# Approximate values from a learned model for known or invented materials (not first-principles results)

With ML-r2SCAN meta-GGA, we obtain for Ba3Ho2Cu2PtO10 [C2/m] a shear modulus of 56 GPa.